ML-r2SCAN+rVV10 predicts that Ba3GdP2OF5 (space group P-31m) has a cohesion energy of 5.5 eV/atom. ML-r2SCAN gives CuP2CS2 (space group P3m1) a cohesion energy of 4.1 eV/atom. ML-r2SCAN predicts that Ba8Hf3Ta4O24 (space group P-3m1) has a cohesion energy of 6.9 eV/atom. ML-r2SCAN+rVV10 gives CsZnAlF6 (space group Imma) a cohesion energy of 4.7 eV/atom. ML-r2SCAN predicts that Hf2U2Cu5Ge4 (space group Pnma) has a cohesion energy of 5.0 eV/atom. ML-r2SCAN predicts that Cd2InMo3Bi8 (space group R-3m) has a cohesion energy of 2.8 eV/atom. ML-r2SCAN gives NbIrZn2 (space group Pmna) a cohesion energy of 4.5 eV/atom. ML-r2SCAN+rVV10 predicts that LaAcO2Te (space group P3m1) has a cohesion energy of 6.5 eV/atom. ML-r2SCAN gives Er3O4Br (space group Cmcm) a cohesion energy of 6.9 eV/atom. ML-r2SCAN+rVV10 predicts that In5SbSe (space group P-1) has a cohesion energy of 2.9 eV/atom. ML-r2SCAN predicts that Fe3Au8 (space group C2/m) has a cohesion energy of 3.7 eV/atom. ML-r2SCAN predicts that V6Zn2Co5Ru12Rh2 (space group Amm2) has a cohesion energy of 5.4 eV/atom.